Rough figures, taken from calculations and perturbed at random.

Note that the approximate DFT (r2SCAN) metastable (+6/+5) CTL above the VBM for Si on the Hf site neighboring C on the O site in monoclinic HfO$_2$ (P2$_1$/c) (remark: C_O–Si_Hf(+6) has rearranged away from the named sites; C_O–Si_Hf(+6) may not be converged) is 2.10 eV.
For the metastable (+2/+1) CTL above the VBM for Li in an interstitial position neighboring N on the O site in monoclinic HfO$_2$ (P2$_1$/c), the approximate hybrid DFT (HSE06) value is about 1.8 eV.
The approximate DFT (r2SCAN) metastable (+2/+1) CTL above the VBM for C on O's site next to a vacancy of O in bixbyite In2O3 (Ia-3) is 0.4 eV.
At the approximate DFT (r2SCAN) level, the metastable (+4/+3) CTL above the VBM for a missing O atom neighboring C on the O site in monoclinic HfO$_2$ is about 1.3 eV.
Here the metastable (+2/+1) CTL above the VBM for Be in an interstitial position neighboring B on the Ga site in wurtzite GaN (P6$_3$mc) is given by approximate DFT (r2SCAN) as 2.0 eV.
What does approximate DFT (r2SCAN) give for the metastable (-2/-3) CTL above the VBM of F in an interstitial position neighboring Sr on the Zr site in monoclinic ZrO$_2$ (remark: Sr_Zr–F_i can rearrange into a lower defect)? about 1.6 eV.
System: Sn on the Si site neighboring B on the Si site in α-quartz SiO$_2$ (P3$_2$21); functional: approximate DFT (r2SCAN); metastable (-1/-2) CTL above the VBM: 5.90 eV.
Entry for P on the Si site neighboring O on the N site in beta-Si$_3$N$_4$: approximate DFT (r2SCAN) metastable (+2/+1) CTL above the VBM = 1.31 eV.
The approximate hybrid DFT (HSE06) data give the metastable (+2/+1) CTL above the VBM for N on the O site neighboring N on the O site in B1 MgO as 2.55 eV.
